Approximate values from a learned model for possibly hypothetical materials

compound  symmetry  case  method  remark  result
ErMg(111)/cubic C(111) junction  -  -  ML-r2SCAN+rVV10  this method failed a lab check  ideal work of separation 5.09 J m-2
Sr$_2$GeO$_4$  No. 139  (O_Ge + Ge_O) defect complex, charge: 0  ML-r²SCAN  -  formation energy of a pair of neighbouring anti-site defects 10.45 eV
Zn(H$_2$MoO$_4$)$_2$(HMoO$_4$)$_2$  No. 14  -  ML-r2SCAN+rVV10  -  hole effective mass 7.4 mₑ
1L-ZrNCl supported on V(110)  -  -  ML-r2SCAN+rVV10 with HSE06 band edges  this method failed a lab check  n-type Schottky barrier -0.18 eV
Ga$_2$FeCrO$_6$  No. 146  -  ML-HSE  -  high-frequency dielectric constant ε$_∞$ 4.72
Ni$_2$Hg$_3$Te$_6$S$_9$  No. 1  -  ML-r2SCAN+rVV10  -  shear modulus 13.2 GPa
Sr$_4$HfTiO$_8$  No. 12  -  ML-r²SCAN  -  bulk modulus 131 GPa
Mg$_{25}$SnSe$_{27}$  No. 107  -  ML-r2SCAN and r2SCAN+rVV10  -  high-frequency dielectric constant ε$_∞$ 6.02
(Bi$_2$O$_3$)$_{0.481}$(Ta$_2$O$_5$)$_{0.442}$(GeO$_2$)$_{0.077}$ glass  -  -  ML-r2SCAN with HSE06's shift  a learned potential made the glass; this method failed a lab check  predicted E$_g$ (Tauc) 3.99 eV
SrTi$_{0.25}$Hf$_{0.75}$O$_3$/Ba$_{0.5}$Sr$_{0.5}$Zr$_{0.75}$Sn$_{0.25}$O$_3$ heterojunction, coherently strained to (001)-oriented Sr$_{0.5}$Pb$_{0.5}$Sn$_{0.25}$Ti$_{0.75}$O$_3$  -  -  an ML model of a dielectric-dependent hybrid+SOC  this method failed a lab check  E$_v$(SrHf$_{0.75}$Ti$_{0.25}$O$_3$) - E$_v$(Ba$_{0.5}$Sr$_{0.5}$Zr$_{0.75}$Sn$_{0.25}$O$_3$) 0.27 eV
K3TlSb2  C2/m  (101) surface  ML-r²SCAN  -  surface energy 0.19 J m-2
MoSi  No. 216  -  ML-r²SCAN  without LO-TO splitting  ω$_{max}$(Γ) 368 cm⁻¹
Sc$_3$Mg  No. 225  scandium vacancy hopping, path: the easiest  ML-r2SCAN on a learned potential's paths  -  E$_{mig}$ 0.47 eV
Ca$_3$Zn$_2$Ni$_4$Sn$_3$  No. 160  (0001) surface plane  ML-r²SCAN  -  surface energy 0.86 J m-2
Pm-3m MgPd(110) on P4/nmm ThOTe(001)  -  -  ML-r2SCAN+rVV10 with HSE06 band edges  this method failed a lab check  n-type Schottky barrier -0.29 eV
Cu$_2$CdGeSe$_4$(001)/CuInO$_2$(01$\bar{1}$2) heterointerface  -  -  ML-r2SCAN+rVV10 with HSE06 band edges  -  E$_v$(Cu$_2$CdGeSe$_4$) - E$_v$(CuInO$_2$) 0.53 eV